ML estimates for materials that may not exist.

We ran ML-r2SCAN+rVV10 with HSE06 band edges on a Ga monovacancy in ordered GaAs<sub>0.25</sub>P<sub>0.75</sub> in P-43m (in the growth that favours it most) (remark: further charges may be stable) and found that its formation energy E<sub>f</sub> of the defect with charge +1 for a Fermi level at the top of the valence band is 2.84 eV.
When Bi<sub>2</sub>Se<sub>2</sub>AtCl in P3m1 is calculated with ML-r2SCAN shifted to the HSE06 gap with spin–orbit coupling, the linear absorption coefficient (direct transitions, 589 nm) is 23.8 per μm.
When PtIr<sub>2</sub>Zr in P4/mmm is calculated with ML-r²SCAN, the interband part of Im ε(ω) at a photon energy of 2 eV is 20.2.
We ran ML-r2SCAN+rVV10 shifted to the HSE06 gap on C14H11N3S2 in P-1 and found that its E<sub>onset</sub> (direct absorption, α = 1/μm) is 3.41 eV.
When CeKI<sub>4</sub> in Pnma is calculated with ML-r2SCAN+U and HSE06, the reflectivity below the band gap is 0.097.
We ran ML-r²SCAN on W<sub>28</sub>V<sub>2</sub>Nb<sub>4</sub>Ta<sub>5</sub> in Immm and found that its rms band velocity at the Fermi level is 7.86 ×10⁵ m/s.
We ran ML-r2SCAN+rVV10 on ordered Ba<sub>0.25</sub>Sr<sub>0.75</sub>F<sub>2</sub> in C2/m (at 300 K) and found that its phonon thermal conductivity (κ<sub>ph</sub>) is 3.9 W/(m K).
We ran ML-HSE06 on InHg<sub>2</sub>AuSe<sub>4</sub> in Cm and found that its predicted E<sub>g</sub> (with SOC) is 0.11 eV.